Please note that all values here are machine-learned estimates of the indicated method's results, not actual calculations or measurements. Some random noise has been added.

With the surrogate r2SCAN functional, the segregation energy (dopant energy at the best interface site minus that inside the semiconductor) for a substitutional Se atom located at the Si(110)/Ti3Cu4 (relaxed from COD 1525233) boundary (remark: an idealized interface) works out to about -2.69 eV.
Property: dopant segregation energy (best interface site relative to the semiconductor interior, negative if the interface is preferred); system: an interface between Y (hcp) and SiGe(001) containing one O atom in an interstitial position (remark: an idealized interface); surrogate r2SCAN value: about -3.8 eV.
The surrogate r2SCAN result for the bulk-to-interface transfer energy (dopant energy at the best interface site minus that in the semiconductor) of ScGe (CrB type) on Si(001) with a single As atom replacing Si at the interface (remark: an idealized interface) is -1.5 eV.
The surrogate r2SCAN functional places the segregation energy per dopant atom for HfSi2 on SiGe(001) with W at an interstitial site at the interface (remark: an idealized interface) at -2.67 eV.
The surrogate r2SCAN value of the interface segregation energy (referenced to the dopant inside the semiconductor, negative if the best interface site attracts it) for Al on the Si sublattice at the Si(111) face beneath a layer of Cr (remark: an idealized interface) is -1.5 eV.
The segregation energy per dopant atom that surrogate r2SCAN assigns to an interstitial Au atom in the interfacial region of amorphous Sn0.6Zn0.4O1.6/Si(001) (remark: an idealized interface; a learned potential made the glass) is about -1.8 eV.
Property: interface segregation energy; system: an extra Ta atom between lattice sites at the boundary between Si(110) and a film of SrGe (remark: an idealized interface); surrogate r2SCAN value: -1.60 eV.
If surrogate r2SCAN is used for the Pt2Si (ThH2 type)/Si(110) interface with substitutional P (remark: an idealized interface), the resulting best-site segregation energy (interface minus semiconductor interior) is -0.91 eV.
For the Pd2Ge/Si(111) interface with a single C atom replacing Si (remark: an idealized interface), the surrogate r2SCAN best-site segregation energy is about -0.1 eV.
Next is one Bi atom in place of a host Si atom at the Gd (hcp)/SiGe(001) interface (remark: an idealized interface), where surrogate r2SCAN puts the interfacial segregation energy at about -2.4 eV.
For PdGe on Si(111) with the Mn interstitial at the interface (remark: an idealized interface), the interfacial dopant segregation energy at the surrogate r2SCAN level of theory is -1.83 eV.
With the surrogate r2SCAN functional, the interfacial segregation energy (energy at the preferred interface site, taking the semiconductor interior as zero) for interstitial N at the buried interface of amorphous Zr0.6Tm0.4O1.54N0.17-covered Si(001) (remark: an idealized interface; a learned potential made the glass) works out to -2.0 eV.
The surrogate r2SCAN functional places the segregation energy per atom (most stable interface position minus a position inside the semiconductor) for an extra W atom between lattice sites at the Sc5Si3 (Mn5Si3 type)/SiGe(001) interface (remark: an idealized interface) at -2.2 eV.
The best-site segregation energy (interface minus semiconductor interior) for a single Fe interstitial at an interface site in the V2C/Si(001) stack (remark: an idealized interface), according to surrogate r2SCAN, is about -2.5 eV.
The surrogate r2SCAN number for the interfacial dopant segregation energy of NbGe2 on SiGe(110) with the In-on-Si substitution at the interface (remark: an idealized interface) is about -1.30 eV.
As for the S-on-Si substitution at the SiGe(110) face beneath a layer of Ir2Si (Co2Si type) (remark: an idealized interface), the energy of segregation (dopant at the optimal interface site minus dopant in the semiconductor) with surrogate r2SCAN comes out at about -1.73 eV.
